This document contains no calculations or measurements, only machine-learned estimates of what each named method would give. Some random noise has been added.

In ML-predicted HSE06, the association energy (neutral defects, energy released on pairing) associated with the Ti–C complex (Ti_{Ge}–C_{Ge}) in germanium (Ge) is 1.4 eV.
Question: For diamond cubic Si containing the Ni_i defect attached to a single C2V defect, what is the sequential binding energy (energy with which the preformed neutral cluster holds one further neutral interstitial) in ML-predicted HSE06? Answer: 2.6 eV.
The short answer is that the ML-predicted HSE06 binding energy (positive if they attract) (between neutral defects) for the complex formed by the B interstitial and a Hf-for-Ge substitution in zinc-blende Si0.5Ge0.5 (ordered arrangement of the alloy atoms) is 3.8 eV.
The value we adopt for the ML-predicted HSE06 binding energy (positive if they attract) (between neutral defects) of the Ni-H pair (Ni_{i}–H_{Ge}) in diamond-cubic Ge (Fd-3m) is 2.9 eV.
This section concerns Zr at an interstitial site bound to a vacancy with one Zn on neighbouring lattice sites in diamond-cubic Ge (Fd-3m) (remark: all defects neutral), whose incremental interstitial binding energy in ML-predicted HSE06 is 2.7 eV.
In the case of Au on Si's site next to In on Ge's site in zinc-blende SiGe (F-43m, an ordered alloy), the complex binding energy (neutral defects, > 0 is attractive) from ML-predicted HSE06 is 1.00 eV.
Using ML-predicted HSE06, we find that the full dissociation energy (cost of separating the cluster into a vacancy and individual dopants, all neutral) for the vacancy-centred AsSn2V cluster in diamond cubic Si (Fd-3m) is 3.60 eV.
This section concerns Ga on Ge's site next to interstitial vanadium in zinc-blende SiGe (F-43m, an ordered alloy), whose Eb for neutral defects (energy released on pairing) in ML-predicted HSE06 is 1.7 eV.
In this work, the association energy (isolated defects minus complex) for neutral defects for a complex of Ru in an interstitial position and Be at the Ge position (Ru_{i}–Be_{Ge}) in zinc-blende SiGe (F-43m, No. 216, an ordered alloy) at the ML-predicted HSE06 level is about 2.1 eV.
For reference, the ML-predicted HSE06 Eb for neutral defects (positive = bound) for In on Si's site next to interstitial Li in diamond cubic Si (Fd-3m) is 1.6 eV.
Question: For a titanium interstitial defect next to vanadium on a lattice site in diamond cubic Si (Fd$\bar{3}$m, no. 227), what is the pair binding energy (> 0 is attractive) for neutral pair from neutral constituents in ML-predicted HSE06? Answer: about 1.88 eV.
For reference, the ML-predicted HSE06 interstitial trapping energy (energy before capture minus energy after, neutral charge states throughout) for an interstitial C atom trapped by the vacancy-centred Ge3V cluster in Si-I is 5.5 eV.
In the case of a vacancy of Si next to interstitial Hf in diamond cubic Si (Fd-3m), the binding energy (positive if they attract) (between neutral defects) from ML-predicted HSE06 is about 3.03 eV.
The short answer is that the ML-predicted HSE06 binding energy of the complex (neutral pair from neutral constituents, energy released on pairing) for the O-Bi pair (O_Ge–Bi_Ge) in diamond-cubic Ge is 1.54 eV.
Within ML-predicted HSE06, the binding energy (positive if they attract) (between neutral defects) for Ni on a lattice site complexed with Au on a lattice site in α-Ge comes to 0.1 eV.
